Estimated by a model fitted to DFT

| Crystal | Case | Theory | Remark | +2/0 ionization level above the VBM [eV] |
|---|---|---|---|---|
| monoclinic ZrO2 | single Li interstitial adjacent to an interstitial Cu atom | ML-HSE06 | shallow levels aren't counted | 4.34 |